# Surrogate-model predictions for real and hypothetical materials (not first-principles results)

## Ba7AgGa5Se15 (space group P31c, trigonal)
ML-r²SCAN+rVV10 shifted to the HSE06 gap results
refractive index perpendicular to the c axis at 589 nm: 2.5

## NaC6H3O5N2·H2O (space group C2, monoclinic)
ML-r²SCAN with spin–orbit coupling results
VB spin-splitting coefficient α: 0.008 eV Å

## NdTh3Ge8Pd6Pt2 (space group R3m)
ML-r²SCAN results
average interband contribution to Im(ε) in the 800–2500 nm range: 29

## CuNiP2O7 (space group P-1, triclinic)
ML-r²SCAN+U results
F_vib including zero-point energy at 50 K: 92 meV atom⁻¹